ML estimates for materials that may not exist.

| formula | theory | remark | formation energy [eV/atom] |
|---|---|---|---|
| Se-Ge-Sb glass (20 at.% Ge and 14 at.% Sb, balance Se) | ML-r2SCAN+rVV10 | a learned potential made the glass | -0.19 |
| amorphous Hf61Ti19Al15W5 oxide | ML-r2SCAN+rVV10 | a learned potential made the glass | -3.49 |
| amorphous Sn38Ge30Zn28Tl4 oxide | ML-r2SCAN+rVV10 | a learned potential made the glass | -1.69 |
| amorphous Al72Ti28 oxide | ML-r2SCAN+rVV10 | a learned potential made the glass | -3.25 |
| amorphous Ni80Ti15B5 | ML-r2SCAN | a learned potential made the glass | -0.15 |
| Si-Te-H-O glass (10 at.% Te, 9 at.% H and 2 at.% O, balance Si, mass density 2.272 g cm⁻³) | ML-r2SCAN+rVV10 | a learned potential made the glass | 0.17 |
| amorphous Ta83Ga17 oxide | ML-r2SCAN+rVV10 | a learned potential made the glass | -2.89 |
| tin indium zinc gallium oxide glass (In/(Sn+In+Zn+Ga) = 0.25, Zn/(Sn+In+Zn+Ga) = 0.22, Ga/(Sn+In+Zn+Ga) = 0.14) | ML-r2SCAN+rVV10 | a learned potential made the glass | -1.77 |